Surrogate-model predictions

* β-Si3N4, vacant N site beside P replacing a N atom: estimated HSE06 (remark: shallow levels aren't counted) thermodynamic -2/-3 level above the valence band 5.31 eV
* wurtzite BeO, vacant Be site and Sr at a site normally held by Be side by side: estimated HSE06 (remark: shallow levels aren't counted) 0/-1 charge-state transition energy above the VBM 2.48 eV
* α-Al2O3, In_Al-W_Al pair: ML-estimated HSE06 (remark: shallow levels aren't counted) E(-1/-2) − E_VBM 7.21 eV
* GaSb-I, Ni at a site normally held by Ga as a nearest neighbour of Mg occupying one Ga site: surrogate HSE06 (remark: shallow levels aren't counted) -1/-2 level relative to the VBM 0.16 eV
* α-quartz GeO2 (space group P3121), complex of Nb on the Ge sublattice and the C_O substitutional defect at nearest-neighbour separation: surrogate HSE06 (remark: shallow levels aren't counted) ε(+3/+2) referenced to the valence band edge 1.63 eV
* zinc-blende InP, extra F atom between lattice sites and Si substituting for In side by side: surrogate HSE06 (remark: shallow levels aren't counted) thermodynamic +2/0 level above the valence band 0.08 eV
* monoclinic HfO2 (space group P21/c), S atom occupying an O site beside Re substituting for Hf: ML-predicted HSE06 (remark: shallow levels aren't counted) -2/-3 charge-state transition energy above the VBM 5.57 eV
* wurtzite AlN (space group P63mc), interstitial Cr next to interstitial H: ML-HSE06 (remark: shallow levels aren't counted) E(0/-1) − E_VBM 4.71 eV